According to ML-r2SCAN with HSE06 band edges, N_O in triclinic CaMgP2O7 (space group P-1, triclinic) (in the growth that favours it most) (remark: further charges may be stable) has a formation energy with the Fermi level at midgap of 0.8 eV. According to ML-r2SCAN, trigonal YZr3AgPd3Au6 (space group P3m1, trigonal) has a bulk resistivity at room temperature of 42 μΩ·cm. At the ML-r2SCAN+rVV10 level, melt-quenched amorphous 31.6Al2O3–53.9SiO2–14.5HfO2 (mol%) (remark: a learned potential made the glass) shows a Young modulus of 103 GPa. According to ML-r2SCAN and r2SCAN+rVV10, monoclinic K3Nd3Si4S14 (space group P21, monoclinic) has a high-frequency dielectric constant ε_∞ of 4.6. At the ML-r2SCAN+D3 level, melt-quenched amorphous As10Ga15S75 (remark: a learned potential made the glass) shows a predicted band gap excluding tail states of 1.7 eV. At the ML-r2SCAN level, a-Fe67Nb11Si11B11 (remark: a learned potential made the glass) shows a gravimetric density of 7.3 g cm⁻³. According to ML-r2SCAN, a crystalline BiNi gate on a-Al2O3, with 2 O/nm² at the interface (remark: a learned potential made the glass) has an ideal work of separation with unrelaxed surfaces of 0.9 J/m². At the ML-r2SCAN+rVV10 level, orthorhombic Ag(CsCa3)2F·2NH3 (space group Pnna, orthorhombic) shows an E_form of -0.9 eV/atom. At the ML-PBEsol level, a (110) slab of cubic La3YAs4 (space group Pn-3, cubic) shows a surface formation energy of 1.0 J/m². According to ML-r2SCAN, melt-quenched amorphous 25.8Nb2O5–46.5WO3–27.7BaO (mol%) (remark: a learned potential made the glass) has a zero-frequency dielectric constant of 13. At the ML-HSE06 level, V_F in cuspidine (Ca4Si2O7F2) (remark: further charges may be stable) shows a (+/0) level relative to the valence band maximum of 4.8 eV. According to ML-r2SCAN, tetragonal Y2Pd2S5 (space group P42/m, tetragonal) has a high-frequency dielectric constant ε_∞ (r2SCAN) of 10. According to ML-r2SCAN+rVV10, amorphous Zr54Hf33Al13 oxynitride with 31% N (remark: a learned potential made the glass) has a Young modulus of 153 GPa. At the ML-r2SCAN level, a (114) slab of tetragonal Mn6V2GaNi6Au3 (space group I4/mmm, tetragonal) shows a work function φ of 4.5 eV. At the ML-HSE06+SOC level, Ge/AlAs0.9375P0.0625 on InP(001) (remark: this method failed a lab check) shows a conduction band discontinuity ΔE_c (positive if higher in AlAs0.9375P0.0625) of 0.3 eV. According to ML-r2SCAN, Sr4Ta3Ag5F32 (space group P4mm) has a high-frequency dielectric constant ε_∞ of 2.9. According to ML-r2SCAN, a (111) slab of monoclinic Ba2BiNbO6 (space group C2/m, monoclinic) (from the bulk band edges) has an E_vac − E_VBM of 5.0 eV. According to ML-r2SCAN, rhombohedral Ti4V4Fe8Ir (space group R3m, rhombohedral) has an intraband plasma frequency of 3.0 eV. At the ML-r2SCAN+rVV10 with HSE06 band edges level, the Zn2V2O7(021) [C2/m]/CdSe(110) [F-43m] heterointerface, coincidence cell 2 shows a valence band discontinuity ΔE_v (positive if higher in Zn2V2O7) of -2.2 eV. At the ML-r2SCAN+rVV10 level, orthorhombic Fr2Cu2TiTe4 (space group C222, orthorhombic) (remark: without LO-TO splitting) shows an ω_max(Γ) of 287 cm-1. At the ML-r2SCAN+rVV10 with HSE06 band edges level, the SrSnO3(010) [Pnma]/WS2(0001) [P63/mmc] heterointerface shows a valence band discontinuity ΔE_v (positive if higher in SrSnO3) of -1.2 eV. At the ML-HSE06+SOC level, In0.1875Ga0.8125As0.625Sb0.375/In0.3125Ga0.6875As0.125P0.8125Sb0.0625 on AlP(001) (remark: this method failed a lab check) shows a valence band discontinuity ΔE_v (positive if higher in In0.1875Ga0.8125As0.625Sb0.375) of 0.8 eV. At the ML-r2SCAN+rVV10 level, a (100) slab of monoclinic Hg12H8N4Se2 (space group P21/c, monoclinic) shows an E_vac − E_VBM of 5.3 eV. At the ML-r2SCAN level, a (0001) slab of trigonal W3O5 (space group P-3m1, trigonal) (from the bulk band edges) shows an E_vac − E_VBM of 6.2 eV. At the ML-r2SCAN+rVV10 level, 2L-ScBiTe6 (remark: this method failed a lab check) shows a reversible work of separation per unit interface area of 0.32 J/m². According to ML-r2SCAN, orthorhombic Hf2CuZn (space group Amm2, orthorhombic) has an intraband plasma frequency of 3.9 eV. At the ML-r2SCAN level, the β-Ga2O3(-201)/Zr2Ga interface shows an interface energy of -3.0 J/m². According to ML-r2SCAN with HSE06 band edges, Ag_Zn in monoclinic ordered Mg0.8Zn0.2O (space group C2/m, monoclinic) (in the growth that favours it most) (remark: further charges may be stable) has a formation energy with the Fermi level at midgap of 2.0 eV. According to ML-r2SCAN+rVV10, the MoO2(010) [P21/c]/PtS(110) [P42/mmc] interface (remark: this method failed a lab check) has a work of separation (WoS) of 0.8 J/m². At the ML-r2SCAN level, the (11-1) surface of GaB3O6 (space group C2) shows a surface formation energy of 0.8 J/m². According to an ML model of a learned potential, melt-quenched amorphous Al0.78Mg0.16Y0.06O1.068N0.234 has a specific mass of 3.1 g cm⁻³. According to ML-r2SCAN, palladium containing dissolved lanthanum at 750 kelvin has a grain-boundary segregation free energy ΔG_seg of -0.9 eV.